Surrogate-model predictions

| Crystal | Space group | Case | Functional | Migration barrier [eV] |
|---|---|---|---|---|
| 4H-silicon carbide | - | diffusion of the Mg_C-V_C complex, charge state +2 | ML-predicted DFT-r2SCAN | 4.09 |
| orthorhombic nickel monosilicide | - | diffusion of the S_Ni-V_Ni complex | ML-DFT-r2SCAN | 2.11 |
| GaN | P63mc | S migration by the interstitial mechanism, wurtzite, charge -2 | ML-DFT-HSE06 | 1.52 |
| rutile titania | - | diffusion of interstitial Br, charge state +3 | surrogate DFT-r2SCAN | 1.17 |
| bulk 2H-tungsten diselenide | - | diffusion of interstitial Si, charge state 0 | surrogate DFT-HSE06 | 0.9 |
| zircon-type hafnium orthosilicate | - | diffusion of interstitial I, charge state -1 | estimated DFT-r2SCAN | 0.28 |
| Y2O3 | Ia-3 | Si migration by the vacancy mechanism, bixbyite, on O's site, paired with a vacancy of O, charge -2 | surrogate DFT-HSE06 | 3.26 |
| HfO2 | P21/c | Pd migration by the interstitial mechanism, monoclinic, charge +2 | ML-DFT-HSE06 | 3.75 |
| titanium mononitride | - | diffusion of the Sn_N-V_N complex | ML-predicted DFT-r2SCAN | 3.98 |
| α-quartz germanium oxide | - | diffusion of interstitial Nb, charge state +4 | ML-predicted DFT-HSE06 | 1.08 |
| In2O3 | Ia-3 | Ta migration by the interstitial mechanism, bixbyite, charge +3 | ML-estimated DFT-r2SCAN | 1.77 |
| ZnO | P63mc | Fe migration by the vacancy mechanism, wurtzite, on Zn's site, paired with a vacancy of Zn, charge -2 | ML-estimated DFT-r2SCAN | 1.06 |
| silicon | - | diffusion of interstitial Be, charge state 0 | ML-DFT-r2SCAN | 0.73 |
| indium(III) phosphide | - | diffusion of interstitial W, charge state +1 | surrogate DFT-r2SCAN | 1.16 |
| C | Fd-3m | Ti migration by the interstitial mechanism, diamond-cubic, charge +2 | ML-predicted DFT-r2SCAN | 2.11 |
| tetragonal strontium titanium oxide | - | diffusion of interstitial As, charge state +3 | estimated DFT-r2SCAN | 1.07 |